# Surrogate-model predictions for possibly hypothetical materials

Si$_{27.8}$Mg$_{10.3}$O$_{53.8}$N$_{8}$ glass / an ML model of a learned potential / mass per unit volume: 2.52 g cm⁻³
magnesium germanide (space group Fm$\bar{3}$m, No. 225), Mo-on-Ge substitution (Mo$_{\mathrm{Ge}}$) / ML-HSE06 hybrid DFT (remark: further charges may be stable) / (0/−) thermodynamic transition level above the valence band edge: 0.40 eV
P63/mmc La(0001) on I-42d AgGaTe2(101) / ML-r2SCAN+rVV10 with HSE06 band edges (remark: this method failed a lab check) / Schottky barrier Φ$_{n}$: 0.23 eV
Sn(100)/Ca-ended CaSnO$_{3}$(010) (orthorhombic perovskite structure) interface / ML-r2SCAN+rVV10 with HSE06 band edges / Schottky barrier Φ$_{n}$: 0.41 eV
Sr$_{3}$Si$_{4}$ (space group P4$_{2}$/mnm, No. 136) / ML-r2SCAN meta-GGA / bulk modulus: 47.6 GPa
TlYCl$_{4}$ (space group C2/c, No. 15) / ML-r2SCAN+rVV10 / G: 9.1 GPa
TaCr2 on AlN(10-10) / ML-r2SCAN with HSE06 band edges (remark: this method failed a lab check) / Schottky barrier Φ$_{n}$: 2.52 eV
NiCl$_{2}$F (space group C2/c, No. 15) / ML-r2SCAN+U (remark: without LO-TO splitting) / highest optical phonon frequency at Γ: 448 1/cm
interface between Ir$_{3}$Ti and a-SiO$_{2}$ / ML-r2SCAN meta-GGA (remark: a learned potential made the glass) / work of separation with slabs frozen at the interface geometry: 1.11 J/m²
RaSi$_{4}$O$_{9}$ (space group P$\bar{6}$c2, No. 188) / ML-r2SCAN meta-GGA / average electron effective mass: 0.54 m0
Sc$_{4}$MgIn$_{5}$ (space group P4/mmm, No. 123) / ML-r2SCAN meta-GGA / predicted bandgap energy: 0.00 eV
monolayer BiOBr on PdBi2 / ML-r2SCAN+rVV10 with HSE06 band edges (remark: this method failed a lab check) / Schottky barrier Φ$_{n}$: -0.44 eV